Approximate values: calculated results with some random noise added.

The approximate r²SCAN functional places the mean segregation energy ΔE_seg per point defect for a Σ19(116) grain boundary in W with B in hole 1 at -3.7 eV.
Question: For C on O's site next to Ta on Hf's site in monoclinic HfO2 (P21/c), what is the association energy (positive means attraction) for neutral defects in approximate HSE06? Answer: 2.42 eV.
The approximate r²SCAN with HSE06 band edges p-type SBH for the NbPd3–AlGaN2(0001) interface (remark: this method failed its lab check) is 1.9 eV.
Applied to β-Al0.25Ga1.75O3/β-Al0.75Ga1.25O3 on β-Al0.75Ga1.25O3(−201) (remark: this method failed a lab check: barrier for holes), approximate dielectric-dependent hybrid with spin–orbit coupling gives the valence band lineup (first layer measured from the second layer) as 0.22 eV.
We report the approximate HSE06 association energy (positive means attraction) for Fermi energy at the valence band edge for a complex of a phosphorus atom occupying a silicon lattice site and a tin atom occupying a germanium lattice site in zinc blende SiGe (ordered arrangement of the alloy atoms) (remark: P_Si–Sn_Ge(+1) can rearrange into a lower defect; P_Si(+1) can rearrange into a lower defect; Sn_Ge(0) can rearrange into a lower defect) as -0.02 eV.
Approximate r²SCAN+rVV10 with HSE06 band edges puts the valence band lineup (film measured from the substrate) for a film of CsAu(110) on ZrS3(001) at about 2.6 eV.
